Surrogate-model predictions

L10 NbIr(110) grown on B2 HoRh(110) was studied in ML-r2SCAN+rVV10, where its work of interfacial separation equals 3.7 J m-2.
Within ML-r2SCAN+rVV10, tetragonal FeNi(001) grown on orthorhombic YAlO3(100) (remark: this method failed a lab check: work of separation) is found to have a work of interfacial separation of 1.9 J m-2.